Estimated by a model fitted to DFT

formula & functional & remark & result \\
\hline
TaC (100) (Fm$\bar{3}$m)/V$_{3}$B$_{4}$ (110) (Immm) stack & ML-predicted r2SCAN+rVV10 & - & separation work 3.9 J/m^2 \\
NiSb (10$\bar{1}$0) (P6$_{3}$/mmc)/Ag (111) (Fm$\bar{3}$m) stack & ML-predicted r2SCAN+rVV10 & - & separation work 1.4 J/m^2 \\
Ba$_{2}$PbO$_{4}$ (001) (I4/mmm)/AgSbF$_{6}$ (100) (Ia$\bar{3}$) stack & ML-predicted r2SCAN+rVV10 & - & separation work 1 J/m^2 \\
CuAu(101) on VSi-ended V3Si(001) (A15 structure) & ML-predicted r2SCAN+rVV10 & this method has passed no lab check, and failed one on pairs that react & ideal work of separation (W$_{sep}$) 3.4 J/m^2 \\
TiGe$_{2}$ (010) (Fddd)/SrAgP (0001) (P6$_{3}$/mmc) stack & ML-predicted r2SCAN+rVV10 & this method failed a lab check: work of separation & separation work 1.8 J/m^2 \\
Ti$_{5}$Se$_{4}$ (110) (I4/m)/MoTe$_{2}$ (0001) (P6$_{3}$/mmc) stack & ML-predicted r2SCAN+rVV10 & this method failed a lab check: work of separation & separation work 0.4 J/m^2 \\
PtSn (10$\bar{1}$1) (P6$_{3}$/mmc)/Co (10$\bar{1}$0) (P6$_{3}$/mmc) stack & ML-predicted r2SCAN+rVV10 & - & separation work 3.1 J/m^2 \\
Al(001) on Pd-ended PdCoO2(0001) (delafossite structure) & ML-predicted r2SCAN+rVV10 & this method has passed no lab check, and failed one on pairs that react & ideal work of separation (W$_{sep}$) 5.4 J/m^2 \\
ScCl$_{3}$ (0001) (R$\bar{3}$)/Y$_{6}$WO$_{12}$ (11$\bar{2}$0) (R$\bar{3}$) stack & ML-predicted r2SCAN+rVV10 & - & separation work 0.4 J/m^2 \\
Pbam Pb3O4(110) on P42/nmc HfO2(101) & ML-predicted r2SCAN+rVV10 & - & separation work 0.7 J/m^2 \\
Co$_{2}$FeAl (110) (Fm$\bar{3}$m)/Nd$_{2}$O$_{2}$Te (103) (I4/mmm) stack & ML-predicted r2SCAN+rVV10 & this method failed a lab check: work of separation & separation work 1.6 J/m^2 \\
LaCu$_{2}$ (10$\bar{1}$0) (P6/mmm)/TiGe$_{2}$ (010) (Fddd) stack & ML-predicted r2SCAN+rVV10 & - & separation work 2.9 J/m^2 \\
Pt(001) on CaCO3(10−14) (calcite structure) & ML-predicted r2SCAN+rVV10 & this method failed a lab check: a work of adhesion's change between two substrates & ideal work of separation (W$_{sep}$) 0.8 J/m^2 \\
Pm-3m NbIr3(100) on R-3c InF3(10-14) & ML-predicted r2SCAN+rVV10 & this method failed a lab check: work of separation & separation work 2.8 J/m^2 \\
TaN (10$\bar{1}$1) (P$\bar{6}$m2)/In (110) (I4/mmm) stack & ML-predicted r2SCAN+rVV10 & - & separation work 2.8 J/m^2 \\
ScSi (111) (Cmcm)/MoSi$_{2}$ (001) (I4/mmm) stack & ML-predicted r2SCAN+rVV10 & - & separation work 2.6 J/m^2 \\
NiSi (011) (Pnma)/CaCN$_{2}$ (11$\bar{2}$0) (R$\bar{3}$m) stack & ML-predicted r2SCAN+rVV10 & this method failed a lab check: work of separation & separation work 1.1 J/m^2 \\
rhombohedral perovskite-structured LaAlO$_{3}$ (10$\bar{1}$0)/Li (110) interface & ML-predicted r2SCAN+rVV10 & this method failed a lab check: a work of adhesion's change between two substrates & ideal work of separation (W$_{sep}$) 1.2 J/m^2 \\
RbO (001) (Immm)/La$_{2}$O$_{2}$Te (103) (I4/mmm) stack & ML-predicted r2SCAN+rVV10 & - & separation work 0.3 J/m^2 \\
ScPO$_{4}$ (110) (I4$_{1}$/amd)/MgTiO$_{3}$ (01$\bar{1}$2) (R$\bar{3}$) stack & ML-predicted r2SCAN+rVV10 & - & separation work 0.9 J/m^2 \\
AcH$_{2}$ (111) (Fm$\bar{3}$m)/CaMg$_{2}$Sb$_{2}$ (0001) (P$\bar{3}$m1) stack & ML-predicted r2SCAN+rVV10 & this method failed a lab check: work of separation & separation work 0.9 J/m^2 \\
Ce(111) on Al2O3(11−20) (corundum structure) & ML-predicted r2SCAN+rVV10 & this method failed a lab check: a work of adhesion's change between two substrates & ideal work of separation (W$_{sep}$) 1.8 J/m^2 \\
P-3m1 BaMg2Sb2(10-11) on Cmc21 BaZnF4(110) & ML-predicted r2SCAN+rVV10 & - & separation work 0.9 J/m^2 \\
CuAl$_{2}$ (110) (I4/mcm)/Ta$_{2}$AlC (0001) (P6$_{3}$/mmc) stack & ML-predicted r2SCAN+rVV10 & - & separation work 4.1 J/m^2 \\